A fitted model's guesses (not simulated directly):

ML-DFT (r2SCAN) run on Ho3Ta7Zn4Mo2 (C2/m) finished: resistivity ρ at 300 K = 101 μΩ cm
ML-DFT (r2SCAN) run on SmNiAs2 (#63) finished: resistivity ρ at 300 K = 32 μΩ cm
ML-DFT (r2SCAN) run on Ti3CuC (#83) finished: resistivity ρ at 300 K = 68 μΩ cm
ML-DFT (r2SCAN) run on platinum monocarbide in the zinc-blende structure finished: resistivity ρ at 300 K = 17 μΩ cm
ML-DFT (r2SCAN) run on FePd3B (#221) finished: resistivity ρ at 300 K = 38 μΩ cm
ML-PBEsol + spin-orbit coupling run on Dy2Er3Te5Se5 (#6) finished: resistivity ρ at 300 K = 29 μΩ cm
ML-DFT (r2SCAN) run on Mg4Ge (#129) finished: resistivity ρ at 300 K = 11 μΩ cm
ML-DFT (r2SCAN) run on Ca2YAg2 (P4/mbm) finished: resistivity ρ at 300 K = 48 μΩ cm
ML-DFT (PBEsol) run on CaBAl6 (P4/mmm) finished: resistivity ρ at 300 K = 16 μΩ cm
ML-DFT (r2SCAN) run on Sc4Al3 (I-43d) finished: resistivity ρ at 300 K = 77 μΩ cm
ML-DFT (r2SCAN) run on Cu2TaGe (#225) finished: resistivity ρ at 300 K = 32 μΩ cm
ML-DFT (r2SCAN) run on Ti17W4NO33 (P-3m1) finished: resistivity ρ at 300 K = 137 μΩ cm